| Compound | Symmetry | Functional | Spin-splitting energy ΔE (VB) [meV] |
|---|---|---|---|
| Sc2ZrWO8 | I-4 | ML-r²SCAN + SOC | 0.31 |
| K3SiH7 | P4/mbm | ML-r²SCAN + SOC | 0.00 |
| C16H16GaFeP | P-1 | ML-r²SCAN + SOC | 0.00 |
| Dy2Sb2Te2O11 | C2/c | ML-r²SCAN + SOC | 0.00 |
| LiPrO2 | Ibam | ML-r²SCAN + SOC | 0.00 |
| Tl4CrFe3As8 | Cmcm | ML-r²SCAN + SOC | 0.00 |
| MgAl2Te3Se | C2/m | ML-r²SCAN + SOC | 0.00 |
| C14H32Cu6P2I | P-1 | ML-r²SCAN + SOC | 0.00 |